Calculated results with some random noise added

cubic In2O3, pair made of N substituting for O and Mg substituting for In by approximate hybrid DFT (HSE06) (remark: the host may rearrange around Mg_In–N_O(+4)) -> binding energy (positive if they attract) (Mg_In(0) + N_O(+4) → Mg_In–N_O(+4)) 2.45 eV